crystal & symmetry & case & method & remark & result \\
\hline
ordered K$_{1.5}$Li$_{0.5}$NpSe$_3$ & C2/m, no. 12 & - & ML-r²SCAN+rVV10 & - & mean electron effective mass 14.5 electron masses \\
δ-chromium & - & isolated Si solute atom & ML-r²SCAN & - & heat of solution from its element -0.56 eV \\
non-crystalline Si–Se (38 at.% Si and 62 at.% Se) & - & - & ML-r²SCAN+D3 & a learned potential made the glass & formation energy -0.37 eV/atom \\
AgMg(110) on TiO2(001) (brookite structure) & - & - & ML-r²SCAN+rVV10 with HSE06 band edges & - & electron barrier 0.33 eV \\
YPd2In & Fm-3m & - & ML-r²SCAN & - & bulk modulus 114 GPa \\
WSi$_2$/Ge(001) Schottky contact & - & - & ML-r²SCAN with HSE06 band edges & this method failed a lab check & electron barrier 0.63 eV \\
Sn2MnScO6 & P-1 & (110) surface & ML-r²SCAN & - & ionization potential 5.09 eV \\
non-crystalline Y$_{0.71}$Hf$_{0.29}$O$_x$ & - & - & ML-r²SCAN+rVV10 & a learned potential made the glass & Young's modulus 122 GPa \\